Estimates for ideal, clean interfaces

- CoGe(001)/CdF₂(111): ML-r2SCAN+rVV10 (remark: this method failed a lab check: work of separation) work of separation 1.07 J/m²
- SrTl(110)/BiInO₃(010): ML-r2SCAN+rVV10 (remark: this method failed a lab check: work of separation) work of separation 1.75 J/m²
- Ce(001) on ZrO2-ended BaZrO3(001) (cubic perovskite structure): ML-r2SCAN+rVV10 (remark: this method failed a lab check: a work of adhesion's change between two substrates) work of separation 1.59 J/m²
- Fm-3m KI(110) on P3121 GeO2(10-11): ML-r2SCAN+rVV10 work of separation 0.55 J/m²
- HfB₂(11-20)/Sr₄P₂O(110): ML-r2SCAN+rVV10 (remark: this method failed a lab check: work of separation) work of separation 1.45 J/m²
- HfRu(110)/Cu₂SnS₃(010): ML-r2SCAN+rVV10 (remark: this method failed a lab check: work of separation) work of separation 2.74 J/m²
- TiSb₂(110)/FeAl₆(001): ML-r2SCAN+rVV10 work of separation 2.05 J/m²
- Ga(010) on Ni2Si(101) (Co2Si structure): ML-r2SCAN+rVV10 (remark: this method has passed no lab check, and failed one on pairs that react) work of separation 2.66 J/m²
- P63/mmc Tm(0001) on R-3m Pt2Te3(0001): ML-r2SCAN+rVV10 work of separation 2.34 J/m²
- Ca(111)/BaCu₄S₃(010): ML-r2SCAN+rVV10 (remark: this method failed a lab check: work of separation) work of separation 1.82 J/m²
- TiRu(100)/Na₂HgO₂(001): ML-r2SCAN+rVV10 (remark: this method failed a lab check: work of separation) work of separation 4.29 J/m²
- Ru(0001)/RbLuO₂(0001): ML-r2SCAN+rVV10 (remark: this method failed a lab check: work of separation) work of separation 0.54 J/m²
- FeSn(0001)/ZrNi₃(0001): ML-r2SCAN+rVV10 work of separation 3.83 J/m²
- TiAl(101) in contact with V-terminated VB₂(0001): ML-r2SCAN+rVV10 (remark: this method has passed no lab check, and failed one on pairs that react) work of separation 4.55 J/m²
- Pnma Nb2C(100) on Fm-3m NaF(100): ML-r2SCAN+rVV10 (remark: this method failed a lab check: work of separation) work of separation 1.05 J/m²
- YGa₂(11-20)/Ta(111): ML-r2SCAN+rVV10 work of separation 3.27 J/m²